Neural-network predictions for real and hypothetical materials

compound, symmetry, functional, remark, result
Y4STe2Se, "P2/m, No. 10", ML-r2SCAN+rVV10, -, plasma energy 2.64 eV
Pm-3m TbZn(110) on P63mc BeO(11-20), -, ML-r2SCAN+rVV10, this method failed a lab check, interfacial work of separation 0.94 J m-2
YNi on CdS(0001), -, ML-r2SCAN with HSE06 band edges, this method failed a lab check, n-type Schottky barrier height -0.37 eV
Mg4Si3Ge3O16, "P63mc, No. 186", ML-DFT-r2SCAN, -, shear modulus G 90 GPa
La-Co-Zn compound La3CoZn2, "Pnma, No. 62", ML-DFT-r2SCAN, -, formation energy per atom -0.18 eV atom⁻¹
Ba-Cu-Ga compound Ba2Cu2Ga, "Pnnm, No. 58", ML-DFT-r2SCAN, -, plasma energy 2.62 eV
amorphous SiAsS (atomic ratio Si:As:S = 8:46:46), -, ML-r2SCAN+D3, a learned potential made the glass, formation energy per atom -0.15 eV atom⁻¹
Y6CO2S3, "C2/m, No. 12", ML-DFT-r2SCAN, -, plasma energy 3.78 eV